Learned estimates of DFT results for possibly hypothetical materials (not simulated directly)

When the hafnium rhodium gallium nitride Hf4RhGaN2 (P-6m2, hexagonal) is calculated with ML-DFT (r2SCAN), the plasma frequency along the direction where it is highest is 4.54 eV.

We ran ML-DFT (r2SCAN) on the V-Pd-Al compound V5PdAl6 (Cmmm, orthorhombic) and found that its plasma frequency along the direction where it is highest is 3.14 eV.

When the La-Pd-In compound LaPd4In8 (I4/mmm, tetragonal) is calculated with ML-DFT (r2SCAN), the plasma frequency along the direction where it is highest is 4.63 eV.

We ran ML-r2SCAN+rVV10 on the Pt-Bi compound PtBi2 (P31m, trigonal) and found that its plasma frequency along the direction where it is highest is 3.52 eV.

We ran ML-DFT (r2SCAN) on the Pd-Fe-Zn-Au compound Pd4FeZnAu2 (P4/mmm, tetragonal) and found that its plasma frequency along the direction where it is highest is 5.23 eV.

We ran ML-DFT (r2SCAN) on the scandium platinum zinc antimonide Sc3Pt2Zn2Sb4 (P4/mmm, tetragonal) and found that its plasma frequency along the direction where it is highest is 3.71 eV.

When Sc3V12Ge5W (Pmmm) is calculated with ML-DFT (r2SCAN), the plasma frequency along the direction where it is highest is 2.45 eV.

When the Ba-Zr-Ti compound Ba4Zr7Ti (P4/m, tetragonal) is calculated with ML-DFT (r2SCAN), the plasma frequency along the direction where it is highest is 2.45 eV.

We ran ML-r2SCAN+U on the potassium barium cerium sulfide K3BaCe2S6 (C2/m, monoclinic) and found that its plasma frequency along the direction where it is highest is 0.32 eV.

When the Sc-Nb-Fe compound Sc3Nb7Fe2 (R-3m, rhombohedral) is calculated with ML-DFT (r2SCAN), the plasma frequency along the direction where it is highest is 3.16 eV.

When BaPu2P2Pd5 (C2/m) is calculated with ML-DFT (r2SCAN), the plasma frequency along the direction where it is highest is 2.05 eV.

We ran ML-DFT (r2SCAN) on YCo4Si6 (I-42m) and found that its plasma frequency along the direction where it is highest is 3.24 eV.